Estimates for ideal, clean interfaces

1. ZrSi2-type HfGe$_{2}$ (010)/MoSi2-type TaNi$_{2}$ (110) interface: ML-estimated r²SCAN+rVV10 work per unit area to separate the interface into two free surfaces 3.86 J/m²
2. cubic ZnSe (100)/tetragonal K$_{2}$MgH$_{4}$ (001) interface: ML-estimated r²SCAN+rVV10 work per unit area to separate the interface into two free surfaces 0.76 J/m²
3. cubic RuAl(100) on top of cubic Rb2PtCl6(110): ML-estimated r²SCAN+rVV10 (remark: this method failed a lab check: work of separation) work per unit area to separate the interface into two free surfaces 1.62 J/m²
4. Fm-3m Co2FeGa(111) on R-3m Bi(0001): ML-estimated r²SCAN+rVV10 work per unit area to separate the interface into two free surfaces 1.81 J/m²
5. MoSi2-type TaNi$_{2}$ (110)/trigonal CaI$_{2}$ (0001) interface: ML-estimated r²SCAN+rVV10 (remark: this method failed a lab check: work of separation) work per unit area to separate the interface into two free surfaces 0.45 J/m²
6. trigonal Ni$_{2}$In$_{3}$ (01$\bar{1}$1)/A15 Nb$_{3}$Au (111) interface: ML-estimated r²SCAN+rVV10 work per unit area to separate the interface into two free surfaces 3 J/m²
7. P3221 SiO2(01-11) on Pnma NdScO3(100): ML-estimated r²SCAN+rVV10 work per unit area to separate the interface into two free surfaces 2.42 J/m²
8. rutile RuO$_{2}$ (110)/β′-NbRu (101) interface: ML-estimated r²SCAN+rVV10 work per unit area to separate the interface into two free surfaces 4.31 J/m²
9. cubic HfB$_{12}$ (110)/rhombohedral Ga$_{2}$O$_{3}$ (01$\bar{1}$2) interface: ML-estimated r²SCAN+rVV10 (remark: this method failed a lab check: work of separation) work per unit area to separate the interface into two free surfaces 3.09 J/m²
10. hexagonal WN (10$\bar{1}$0)/cubic ZnSe (110) interface: ML-estimated r²SCAN+rVV10 (remark: this method failed a lab check: work of separation) work per unit area to separate the interface into two free surfaces 0.44 J/m²
11. Cu(111) on PtCoO2(01−12) (delafossite structure): ML-estimated r²SCAN+rVV10 (remark: this method has passed no lab check, and failed one on pairs that react) reversible work per unit area to separate the interface into two free surfaces 2.24 J/m²
12. cubic ScPd$_{3}$ (100)/bcc Mo (100) interface: ML-estimated r²SCAN+rVV10 work per unit area to separate the interface into two free surfaces 4.02 J/m²
13. rock-salt ThP (100)/cubic YP (100) interface: ML-estimated r²SCAN+rVV10 work per unit area to separate the interface into two free surfaces 2.05 J/m²
14. rhombohedral Ga$_{2}$O$_{3}$ (10$\bar{1}$1)/rhombohedral RbSmO$_{2}$ (10$\bar{1}$4) interface: ML-estimated r²SCAN+rVV10 work per unit area to separate the interface into two free surfaces 1.35 J/m²
15. hexagonal Pd$_{2}$Ge (10$\bar{1}$0)/cubic Co$_{2}$MnSi (111) interface: ML-estimated r²SCAN+rVV10 work per unit area to separate the interface into two free surfaces 3.9 J/m²